- C5H5BO4 (P2_1/c): ML-r²SCAN+rVV10 bulk elastic modulus 16 GPa
- Nb2YC3 (P4/nmm), (110) surface: ML-r2SCAN surface energy per unit area 1.3 J/m2